Machine-learning estimates, not calculations

According to estimated r²SCAN+rVV10, I4/mcm Ta2Si(101) on Fm-3m ScSe(100) has an interfacial work of separation of 2.1 J/m².